None of the values below was calculated or measured; each is a machine-learned estimate of what the named method would yield. Some random noise has been added.

The short answer is that the estimated r²SCAN relaxed work of separation (cost per unit area of detaching the film, with the impurity on the more favourable face) for Ni(111) on MgGa$_2$O$_4$(001) with 13.0 atoms of O per square nanometre trapped beneath the film (remark: not checked against measurements) is 0.1 J/m2.
For the dopant-decorated vacancy BAs2V in diamond-cubic germanium, the total complex binding energy (summed formation energies of the neutral constituents minus that of the neutral cluster) expected from estimated HSE is about 3.02 eV.
Estimated HSE puts the pair binding energy (energy cost of separating the pair) for neutral defects for a Si_Te-S_Te pair in cubic CdTe at about 0.07 eV.
What does estimated r²SCAN give for the bulk-to-interface segregation energy of the Zn-on-Si substitution at the buried interface of TaRh$_3$-covered Si(001) (remark: an idealized interface)? -1.83 eV.
With estimated HSE, the interstitial trapping energy for a dopant-vacancy complex of composition InV in diamond-cubic Ge with the Au_i defect attached (remark: all defects neutral) is about 4.2 eV.
